{"compound": "barium iron scandium telluride (BaFeScTe3)", "space_group": "Cmcm", "method": "ML-r²SCAN+rVV10", "predicted electronic band gap [eV]": 0.0}